Neural-network predictions.

With ML-DFT (r2SCAN), we obtain for Li₃ZrMnN₃ (R3̄) a hole mass of 3.8 m_e.

With ML-r²SCAN with HSE06's shift, we obtain for amorphous La94Mg6 oxide (remark: a learned potential made the glass; this method failed a lab check) an estimated Tauc gap of 4.84 eV.